Neural-network predictions for known or invented materials:

We ran ML-RPBE on the (100) facet of Ti3V3Cu5 [C2/m, no. 12] and found that its DFT-RPBE adsorption energy E_ads of N is -2.29 eV.
When a film of ZrCu5 on Si(111), with O segregation is calculated with ML-r²SCAN with HSE06 band edges (remark: this method failed a lab check), the n-type barrier height is 0.37 eV.
When tetragonal TaTe4(110) covered by rhombohedral PtCoO2(0001), lattice match 2 is calculated with ML-r²SCAN+rVV10 (remark: this method failed a lab check), the interface separation energy is 2.70 J/m^2.
We ran ML-r²SCAN+rVV10 on a neutral sulfur-site vacancy in Ag2SrSnS4 [Pc, no. 7] (in the sulfur-rich limit) and found that its formation energy is 1.56 eV.
When the orthorhombic SrHfO3(001)/cubic SiC2N4(110) interface, lattice match 2 is calculated with ML-r²SCAN+rVV10 with HSE06 band edges, the valence band offset (SrHfO3 relative to SiC2N4) is -0.52 eV.
We ran ML-DFT (r2SCAN) on the a-Al2O3–GaSi interface, with 2 interfacial O atoms per nm² (remark: a learned potential made the glass; this method failed a lab check) and found that its gate electrode EWF is 4.11 eV.
We ran ML-DFT (r2SCAN) on V in Ru at 650 K and found that its grain-boundary segregation free energy ΔG_seg is -0.18 eV.
We ran an ML model of the study of adsorption in HSE06+D4 (starting from r²SCAN+rVV10's structures) on the (110) facet of magnesium oxide [I4, no. 79] and found that its energy of adsorption of CO from the D4-corrected HSE06 hybrid functional is -0.65 eV.
We ran ML-r²SCAN+rVV10 with HSE06 band edges on Ir(001) on Li3PO4(010) (lithiophosphate structure) and found that its n-type barrier height is 4.58 eV.
We ran ML-r²SCAN with HSE06 band edges on Se on Ba's site in BaW2SeO9 [P21] (in the growth that favours it most) (remark: further charges may be stable) and found that its formation energy for EF in the middle of the band gap is 1.46 eV.
When AgLaPtCu [P63mc] is calculated with ML-DFT (r2SCAN), the ΔHf is -0.56 eV/atom.
When amorphous 73.1TiO2·19.8La2O3·7.2GeO2 is calculated with ML-r²SCAN with HSE06's shift (remark: a learned potential made the glass; this method failed a lab check), the estimated optical band gap Eg from the Tauc plot is 4.35 eV.
When amorphous Si0.76B0.12Al0.12O1.187N0.462 is calculated with ML-DFT (r2SCAN) (remark: a learned potential made the glass), the ε(0) is 5.18.
When the In0.0625Al0.1875Ga0.75N/Ga0.5625Al0.4375N interface, pseudomorphic on GaN(0001) is calculated with ML-HSE06+SOC (remark: this method failed a lab check), the conduction band offset (Al0.4375Ga0.5625N relative to In0.0625Al0.1875Ga0.75N) is 0.48 eV.
When K2Bi4Se7 [P21/m, no. 11] is calculated with ML-r²SCAN+rVV10, the bulk modulus K is 32.0 GPa.
We ran ML-hybrid DFT (HSE06) on HgBeS2 [Pmc21, no. 26] and found that its ε∞ is 6.20.
When the AgTaO3/Na0.5K0.5SbO3 interface, pseudomorphic on SrTiO3(001) is calculated with an ML model of a dielectric-dependent hybrid+SOC (remark: this method failed a lab check), the conduction band offset (K0.5Na0.5SbO3 relative to AgTaO3) is -2.00 eV.
When lanthanum hafnium oxynitride [I212121, no. 24] is calculated with ML-HSE06 with spin-orbit coupling where it matters, over all directions, the electron effective mass m* is 0.73 mₑ.
We ran ML-DFT (r2SCAN) on Pd3Mn2Zn3 [Immm, no. 71] and found that its bare plasma frequency ωpl is 4.15 eV.
When the (010) surface of MgZnTe2 [Pna21] (from the bulk band edges) is calculated with ML-hybrid DFT (HSE06), the ionisation energy is 6.04 eV.
When NaCa2LaF8 [I4/mmm, no. 139] is calculated with ML-DFT (r2SCAN), the ε∞ is 2.22.
We ran ML-r²SCAN with HSE06 band edges on a film of NbCr2 on InP(110) (remark: this method failed a lab check) and found that its n-type barrier height is 0.33 eV.
When the (10-10) facet of NiAg [P63/mmc, no. 194] is calculated with an ML model of the study of adsorption in HSE06+D4 (starting from r²SCAN's structures), the energy change on nitrogen adsorption using the HSE06 hybrid functional with Grimme's D4 dispersion is 0.41 eV.
We ran ML-r²SCAN+rVV10 on monoclinic Ta2O5(110) covered by cubic HoMg(110), lattice match 2 (remark: this method failed a lab check) and found that its interface separation energy is 2.49 J/m^2.
When the rhombohedral Ba2BiSbO6(01-12)/GeO2(10-10) [P3221] interface is calculated with ML-r²SCAN+rVV10 with HSE06 band edges, the valence band offset (Ba2BiSbO6 relative to GeO2) is 3.08 eV.
When V4AgGe4Pt3 [P-4m2, no. 115] is calculated with ML-DFT-PBEsol, the bulk modulus K is 173 GPa.
We ran ML-r²SCAN+rVV10 with HSE06 band edges on a silicon-on-vanadium substitution in Ag2CrV2S6 [C2/m, no. 12] (remark: further charges may be stable) and found that its trap level Et − Ev (0/-1) is 0.78 eV.
When the Cd0.375Zn0.625S/GaP0.0625As0.9375 interface, pseudomorphic on GaAs(110) is calculated with ML-HSE06+SOC (remark: this method failed a lab check), the valence band offset (Zn0.625Cd0.375S relative to GaAs0.9375P0.0625) is -1.47 eV.
We ran ML-r²SCAN with HSE06 band edges on a film of MgY on Ge(001) (remark: this method failed a lab check) and found that its n-type barrier height is 0.28 eV.
We ran ML-r²SCAN with HSE06 band edges on a film of Ni3Sb on Ge(110) (remark: this method failed a lab check) and found that its n-type barrier height is 0.57 eV.
When cubic CoCr2O4(111) contacted by cubic Pd(100) is calculated with ML-r²SCAN+rVV10 with HSE06 band edges (remark: this method failed a lab check), the n-type barrier height is 2.28 eV.
When the (20-1) surface of BaTm2Te4 [P2/m] is calculated with an ML model of the study of adsorption in HSE06+D4 (starting from r²SCAN's structures), the energy change on sulfur adsorption using the HSE06 hybrid functional with Grimme's D4 dispersion is -0.33 eV.